ML estimates for known or invented materials (not first-principles results).

rhombohedral YIrF6 [R-3], point defect O_F, defect formation energy minimized over growth conditions by ML-r2SCAN with HSE06 band edges (remark: further charges may be stable) -> formation energy with Fermi level in mid gap 1.3 eV
orthorhombic SrNb2O4 [Pbcm], point defect Ag_Sr by an ML model of the study of a defect (r2SCAN, against HSE06's band edges) (remark: further charges may be stable) -> defect's formation energy in mid-gap, under the growth that favours it 0.3 eV
tetragonal RbNaAl2Te4 [P4/nbm], point defect V_Na, defect formation energy minimized over growth conditions by ML-r2SCAN with HSE06 band edges (remark: further charges may be stable) -> formation energy with Fermi level in mid gap 0.1 eV
RbCu3Se2 [C2], Rb vacancy by an ML model of the study of a defect (r2SCAN, against HSE06's band edges) (remark: further charges may be stable) -> defect's formation energy in mid-gap, under the growth that favours it 0.0 eV
monoclinic SiSeS [P21/c], point defect K_i, defect formation energy minimized over growth conditions by ML-r2SCAN+rVV10 with HSE06 band edges (remark: further charges may be stable) -> formation energy with Fermi level in mid gap 1.4 eV
orthorhombic K3Ca2Al3Hg4S12 [I222], point defect V_K, defect formation energy minimized over growth conditions by ML-r2SCAN+rVV10 with HSE06 band edges (remark: further charges may be stable) -> formation energy with Fermi level in mid gap 0.4 eV
rhombohedral nickel(II) titanate (NiTiO3) [R3c], point defect Nb_Ti, defect formation energy minimized over growth conditions by ML-r2SCAN with HSE06 band edges (remark: further charges may be stable) -> formation energy with Fermi level in mid gap 0.1 eV
monoclinic LuV3O9 [P21/m], point defect H_i by an ML model of the study of a defect (r2SCAN, against HSE06's band edges, with one trapped carrier's self-interaction removed) (remark: further charges may be stable) -> defect's formation energy in mid-gap, under the growth that favours it -0.2 eV
rhombohedral LiCuAl7O14H5 [R3m], point defect Co_Al, defect formation energy minimized over growth conditions by ML-r2SCAN with HSE06 band edges (remark: further charges may be stable) -> formation energy with Fermi level in mid gap -0.1 eV
rhombohedral Ba6SrZr(BO3)6 [R-3], point defect Na_Sr, defect formation energy minimized over growth conditions by ML-r2SCAN with HSE06 band edges (remark: further charges may be stable) -> formation energy with Fermi level in mid gap -0.4 eV
tetragonal zinc indium telluride (ZnIn2Te4) [I-4], point defect V_Te, defect formation energy minimized over growth conditions by ML-r2SCAN+rVV10 with HSE06 band edges (remark: further charges may be stable) -> formation energy with Fermi level in mid gap 1.5 eV
trigonal Bi4As2S3 [P-3m1], point defect Al_i by an ML model of the study of a defect (r2SCAN+rVV10, against HSE06's band edges) (remark: further charges may be stable) -> defect's formation energy in mid-gap, under the growth that favours it -0.4 eV
tetragonal AsO(PO4) [P4/n], point defect F_O, defect formation energy minimized over growth conditions by ML-r2SCAN+rVV10 with HSE06 band edges (remark: further charges may be stable) -> formation energy with Fermi level in mid gap 0.4 eV
hexagonal SrAg2SiS4 [P6322], point defect V_S, defect formation energy minimized over growth conditions by ML-r2SCAN with HSE06 band edges (remark: further charges may be stable) -> formation energy with Fermi level in mid gap 1.9 eV
MgAl2Se4 [Cmmm], interstitial Al, in the growth that favours it most by ML-r2SCAN with HSE06 band edges (remark: further charges may be stable) -> formation energy with Fermi level in mid gap 0.3 eV
NpB2O6 [C2], B vacancy, in the growth that favours it most by ML-r2SCAN with HSE06 band edges (remark: further charges may be stable) -> formation energy with Fermi level in mid gap 4.5 eV
orthorhombic rhodium trifluoride (RhF3) [Pnma], point defect V_F, defect formation energy minimized over growth conditions by ML-r2SCAN with HSE06 band edges (remark: further charges may be stable) -> formation energy with Fermi level in mid gap 1.5 eV
orthorhombic protactinium(V) oxide (Pa2O5) [Pmmn], point defect In_O, defect formation energy minimized over growth conditions by ML-r2SCAN+rVV10 with HSE06 band edges (remark: further charges may be stable) -> formation energy with Fermi level in mid gap 1.9 eV
Mg4P2PbO10 [I4/mmm], Mg vacancy, in the growth that favours it most by ML-r2SCAN with HSE06 band edges (remark: further charges may be stable) -> formation energy with Fermi level in mid gap 0.1 eV
triclinic Ba3Li7UV3Se18 [P1], point defect O_Ba, defect formation energy minimized over growth conditions by ML-r2SCAN with HSE06 band edges (remark: further charges may be stable) -> formation energy with Fermi level in mid gap 2.2 eV
hexagonal BaSn3O4 [P-62c], point defect H_i by an ML model of the study of a defect (r2SCAN, against HSE06's band edges) (remark: further charges may be stable) -> defect's formation energy in mid-gap, under the growth that favours it 1.3 eV
Al3In3As7P [P-1], interstitial Al, in the growth that favours it most by ML-r2SCAN+rVV10 with HSE06 band edges (remark: further charges may be stable) -> formation energy with Fermi level in mid gap 2.6 eV
wurtzite-derived Mg2PN3, point defect In_Mg, defect formation energy minimized over growth conditions by ML-r2SCAN with HSE06 band edges (remark: further charges may be stable) -> formation energy with Fermi level in mid gap 1.7 eV
cubic Sc2GeSe4 [Fd-3m], point defect Zr_Sc, defect formation energy minimized over growth conditions by ML-r2SCAN+rVV10 with HSE06 band edges (remark: further charges may be stable) -> formation energy with Fermi level in mid gap 0.6 eV